# Predictions of a model fitted to DFT (not simulated directly)

Formula, Space group, Method, Hole mass [m_e]
Ca6Mn5Nb10Ni4O40, C2/c, ML-r2SCAN+U, 20